Note: every value here is a machine-learned estimate of the named method's result; none was calculated or measured. Some random noise has been added.

The ML-predicted HSE06 result for the neutral-pair binding energy of rutile SnO2 with the P_O substitutional defect sitting right next to As occupying one O site is 1.1 eV.
The binding energy (cost of moving the two defects far apart, all species neutral) that ML-predicted HSE06 assigns to zinc-blende ZnTe containing a single Si atom replacing Te and the C_i defect as nearest neighbours is 3.1 eV.
The pairwise binding energy obtained with ML-predicted HSE06 for substitutional Fe on the Cd site and Si at a site normally held by Te in adjacent positions in the CdTe (F-43m) lattice (remark: all defects neutral) is 2.0 eV.
For a complex of Sn on the In sublattice and C on the P sublattice at nearest-neighbour separation in InP (F-43m), the neutral-state binding energy expected from ML-predicted HSE06 is about 1.4 eV.
Next is Ru on the Sc sublattice adjacent to H occupying one O site in bixbyite Sc2O3, where ML-predicted HSE06 puts the pair binding strength (energy by which the neutral pair lies below its separate neutral constituents) at 0.9 eV.
ML-predicted HSE06 predicts the binding energy (separated minus paired, all defects neutral) for WS2 (P63/mmc) with the H_i defect sitting right next to an extra Zn atom between lattice sites to be 1.08 eV.
The value we adopt for the ML-predicted HSE06 pairing energy (isolated neutral defects minus neutral pair, positive if bound) of a complex of the Fe_i defect and the Sn vacancy at nearest-neighbour separation in rutile SnO2 is about 9.2 eV.
